Estimates from a network trained on simulations for known or invented materials

We ran ML-r²SCAN+rVV10 on the cubic CuBr(110)/orthorhombic Si2N2O(110) interface (remark: this method failed a lab check) and found that its W_sep is 0.8 J/m2.
When melt-quenched amorphous aluminum silicon oxynitride (Al0.62Si0.38O1.167N0.349) is calculated with ML-DFT-r2SCAN (remark: a learned potential made the glass), the static k value is 8.